A fitted model's guesses for materials that may not exist (not first-principles results).

a-Zr₀.₄₉Sr₀.₄₅Sc₀.₀₆O₀.₇₆N₀.₅₁
functional: ML-r²SCAN+rVV10
remark: a learned potential made the glass
tensile modulus: 83 GPa

a-W₆₁H₂₅N₈Si₆ (1.987 g/cc)
functional: ML-r²SCAN+rVV10
remark: a learned potential made the glass
tensile modulus: 198 GPa

a-Si₀.₆₉Al₀.₃₁O₁.₄₆N₀.₂₆
functional: ML-r²SCAN+rVV10
remark: a learned potential made the glass
tensile modulus: 105 GPa

a-TiO₂-Al₂O₃ (molar ratio 95.8:4.2)
functional: ML-r²SCAN+rVV10
remark: a learned potential made the glass
tensile modulus: 127 GPa

a-Ga₂O₃–MgO–ZnO (31.6 mol% Ga₂O₃, 43.4 mol% MgO, 25 mol% ZnO)
functional: ML-r²SCAN+rVV10
remark: a learned potential made the glass
tensile modulus: 109 GPa

a-SiO₂–SrO–Al₂O₃ (69.8 mol% SiO₂, 26 mol% SrO, 4.2 mol% Al₂O₃)
functional: ML-r²SCAN+rVV10
remark: a learned potential made the glass
tensile modulus: 64 GPa

amorphous Hf₄₇B₃₈Ta₁₅ alloy
functional: ML-DFT (r2SCAN)
remark: a learned potential made the glass; the modulus is about 15% above a fully relaxed glass's
tensile modulus: 179 GPa

amorphous Sb23In34Ge13Se30
functional: ML-r²SCAN+rVV10
remark: a learned potential made the glass
tensile modulus: 38.0 GPa

a-C₇₇H₂₃ (2.819 g/cc)
functional: ML-r²SCAN+rVV10
remark: a learned potential made the glass
tensile modulus: 574 GPa

amorphous Fe₆₈P₁₇Ta₁₅ alloy
functional: ML-DFT (r2SCAN)
remark: a learned potential made the glass; the modulus is about 15% above a fully relaxed glass's
tensile modulus: 154 GPa

a-SnO₂–Nb₂O₅–Y₂O₃ (62.1 mol% SnO₂, 23.4 mol% Nb₂O₅, 14.5 mol% Y₂O₃)
functional: ML-r²SCAN+rVV10
remark: a learned potential made the glass
tensile modulus: 107 GPa

a-HfO₂-BaO-PbO (molar ratio 84:11:5)
functional: ML-r²SCAN+rVV10
remark: a learned potential made the glass
tensile modulus: 119 GPa

amorphous Hf81Sr13Sc6 oxynitride with 18% N
functional: ML-r²SCAN+rVV10
remark: a learned potential made the glass
tensile modulus: 134 GPa

a-B₂O₃–Sc₂O₃–BaO (67.6 mol% B₂O₃, 12.6 mol% Sc₂O₃, 19.8 mol% BaO)
functional: ML-r²SCAN+rVV10
remark: a learned potential made the glass
tensile modulus: 51.2 GPa

a-GeO₂-HfO₂-BaO (molar ratio 76:14:10)
functional: ML-r²SCAN+rVV10
remark: a learned potential made the glass
tensile modulus: 61 GPa

amorphous Ta80Zn20 oxide
functional: ML-r²SCAN+rVV10
remark: a learned potential made the glass
tensile modulus: 93 GPa

a-WO₃–SiO₂–TiO₂ (43 mol% WO₃, 40 mol% SiO₂, 17 mol% TiO₂)
functional: ML-r²SCAN+rVV10
remark: a learned potential made the glass
tensile modulus: 46.1 GPa

a-TeO₂–Bi₂O₃–Al₂O₃–WO₃ (56.2 mol% TeO₂, 16.3 mol% Bi₂O₃, 14.4 mol% Al₂O₃, 13.1 mol% WO₃)
functional: ML-r²SCAN+rVV10
remark: a learned potential made the glass
tensile modulus: 49.8 GPa

amorphous Ni59Zr22Si19
functional: ML-DFT (r2SCAN)
remark: a learned potential made the glass; the modulus is about 15% above a fully relaxed glass's
tensile modulus: 131 GPa

amorphous Fe37La37Ta26 oxide
functional: ML-r²SCAN+rVV10
remark: a learned potential made the glass
tensile modulus: 86 GPa

amorphous Si58Fe26Al16 oxide
functional: ML-r²SCAN+rVV10
remark: a learned potential made the glass
tensile modulus: 70 GPa

a-Bi₆₁Se₃₄As₅
functional: ML-r²SCAN+rVV10
remark: a learned potential made the glass
tensile modulus: 26.9 GPa

a-B₅₉In₂₇N₁₄ (2.443 g/cc)
functional: ML-r²SCAN+rVV10
remark: a learned potential made the glass
tensile modulus: 164 GPa

a-As₃₉Si₂₇Se₂₆Ge₈
functional: ML-r²SCAN+rVV10
remark: a learned potential made the glass
tensile modulus: 31.0 GPa